Within ML-DFT (r2SCAN), W2AlSi3 (P4mm) is found to have a reflectance (550 nm) of 41.5 %.
Sr2Ag6Si3 (P-62m) was studied in ML-DFT (r2SCAN), where its reflectance (550 nm) equals 58.4 %.
Within ML-DFT (r2SCAN), Y3Sc2Zn70Ag5 (P4/m) is found to have a reflectance (550 nm) of 69.1 %.
Within ML-DFT (r2SCAN), NbTi5Pt6 (Immm) is found to have a reflectance (550 nm) of 59.4 %.
Ta2CrGa2CoCu2 (P3m1) was studied in ML-DFT (r2SCAN), where its reflectance (550 nm) equals 52.9 %.
Within ML-DFT (r2SCAN), Hf6Mn6O (Fd-3m) is found to have a reflectance (550 nm) of 53.0 %.
Within ML-DFT (r2SCAN), LaZnCo3 (I4mm) is found to have a reflectance (550 nm) of 56.6 %.
Zr2RuAl3 (R-3m) was studied in ML-DFT (r2SCAN), where its reflectance (550 nm) equals 53.5 %.